# Properties predicted by machine learning for known or invented materials (not simulated directly)

YGa on CdZnTe2 (110) | ML-r²SCAN with HSE06 band edges (remark: this method failed a lab check) | n-type Schottky barrier height: 0.2 eV
Mo3GaSi5 [P2] | ML-r2SCAN meta-GGA | predicted band-gap energy: 0.0 eV
amorphous SiZnHfOx (Si:Zn:Hf = 51:36:13) | ML-r²SCAN+rVV10 (remark: a learned potential made the glass) | formation energy: -2.7 eV atom⁻¹
single-layer HfSe2 on a TaN (110) electrode | ML-r²SCAN+rVV10 | ideal work of separation (unrelaxed): 1.6 J/m²
Sc2C (01-11) (P-3m1)/MnGa (001) (P4/mmm) interface | ML-r²SCAN+rVV10 (remark: this method failed a lab check) | work of separation W_sep: 2.9 J/m²
amorphous B–N–S (77 at.% B, 4 at.% N and 19 at.% S, 1.956 g/cm3) | ML-r²SCAN+rVV10 (remark: a learned potential made the glass) | modulus of elasticity: 146 GPa
Hf2RuZn [Fm-3m], (111) surface | ML-r2SCAN meta-GGA | surface energy σ: 1.9 J/m²
bcc Cr, dilute Si impurity | ML-r2SCAN meta-GGA | enthalpy of solution from the pure element: -0.5 eV
NbRu (101) (P4/mmm)/HfO2 (210) (Pca2_1) contact, coincidence cell 2 | ML-r²SCAN+rVV10 with HSE06 band edges (remark: this method failed a lab check) | n-type Schottky barrier height: 1.8 eV
GeHfO5Rb2 [Cmcm, no. 63], (131) surface, from the bulk band edges | ML-HSE06 hybrid DFT | E_vac − E_VBM: 6.4 eV
AuGe4In [I4/mcm, no. 140] | ML-r2SCAN meta-GGA | heat of formation: 0.2 eV atom⁻¹
Ga0.1875Al0.8125As–In0.0625Al0.3125Ga0.625As heterointerface, pseudomorphic on GaAs(001) | ML-HSE06 + SOC (remark: this method failed a lab check) | valence-band edge of Al0.8125Ga0.1875As above that of In0.0625Al0.3125Ga0.625As: -0.3 eV
Tl3In on amorphous HfO2 | ML-r2SCAN meta-GGA (remark: a learned potential made the glass) | work of separation W_sep without relaxation: 0.3 J/m²
As2Ca3MgO9 [P2_1/c, no. 14] | ML-r2SCAN meta-GGA | heat of formation: -2.5 eV atom⁻¹
OSSn [Pca2_1, no. 29] | ML-r²SCAN+rVV10 | CBM effective mass: 0.3 m₀
Pd3Sc3Tl2 [P2_1/m, no. 11], (100) surface | ML-r2SCAN meta-GGA | oxygen adsorption energy calculated with the r²SCAN functional: -2.3 eV
a-SiO2/(Nb,Sn)O_x/a-HfO2 (interlayer with Nb:Sn = 50:50 and 3.6×10¹⁴ cations cm⁻²) | ML-r2SCAN meta-GGA (remark: a learned potential made the glass; this method failed a lab check; the HfO2 is largely crystalline) | Vth change: -0.16 V
F6Li2Te [P-31m, no. 162] | ML-r2SCAN meta-GGA | average LTC at 300 K excluding isotope scattering, from r2SCAN Boltzmann transport calculations: 2.0 W/m-K
P4/nmm BaHfN2(001) on F-43m SiGe(110) | ML-r²SCAN+rVV10 with HSE06 band edges | valence-band edge of BaHfN2 above that of SiGe: -0.2 eV
AgTa2O6 [Pbcn] | ML-r2SCAN meta-GGA | high-frequency relative permittivity: 6.8
InMg2RbTe4 [I-42m, no. 121] | ML-G0W0 with spin-orbit coupling | predicted band-gap energy: 2.8 eV
Ni2B (110) (I4/mcm)/MgO (100) (Fm-3m) contact | ML-r²SCAN+rVV10 with HSE06 band edges (remark: this method failed a lab check) | n-type Schottky barrier height: 3.2 eV
WGa5 [P6322], Ga and W on each other's sites, charge: 0 | ML-r2SCAN meta-GGA | formation energy of a close antisite pair: 2.4 eV
GaN [P6_3mc, no. 186], nitrogen self-interstitial | ML-PBE0 (remark: further charges may be stable) | (0/-) CTL above the VBM: 2.6 eV